Surrogate-model predictions

ML-r2SCAN+rVV10 predicts that orthorhombic CdP2(100)/orthorhombic perovskite LaCrO3(100) has a work of separation of 1.12 J/m2. ML-r2SCAN+rVV10 predicts that orthorhombic RuB2(001)/tetragonal PdHg(110) has a work of separation of 2.8 J/m2. ML-r2SCAN+rVV10 predicts that Fm-3m HoTe(100) on I4/mmm ZrH2(101) has a work of separation of 1.2 J/m2. ML-r2SCAN+rVV10 predicts that hexagonal Dy(10-10)/cubic ScS(100) has a work of separation of 1.45 J/m2. ML-r2SCAN+rVV10 predicts that C2/m NbAs2(20-1) on P-421m AgYTe2(001) (remark: this method failed a lab check: work of separation) has a work of separation of 0.89 J/m2. ML-r2SCAN+rVV10 predicts that tetragonal WSi2(001)/rhombohedral Y2C(0001) has a work of separation of 3.76 J/m2. ML-r2SCAN+rVV10 predicts that P4/mmm K2PdCl4(201) on R-3m Ge4As2Te7(0001) has a work of separation of 0.19 J/m2. ML-r2SCAN+rVV10 predicts that orthorhombic Bi2SiO5(100)/α-B6O(01-12) has a work of separation of 3.93 J/m2. ML-r2SCAN+rVV10 predicts that face-centered cubic Th(111)/cubic ScAuSn(110) (remark: this method failed a lab check: work of separation) has a work of separation of 2.6 J/m2. ML-r2SCAN+rVV10 predicts that γ-Ni(100)/cubic Pd3Sn(100) has a work of separation of 3.88 J/m2. ML-r2SCAN+rVV10 predicts that tetragonal TiAl3(112)/rhombohedral LaAlO3(11-20) (remark: this method failed a lab check: work of separation) has a work of separation of 1.51 J/m2. ML-r2SCAN+rVV10 gives B2 PrCd(100)/hexagonal WSe2(0001) (remark: this method failed a lab check: work of separation) a work of separation of 1.14 J/m2.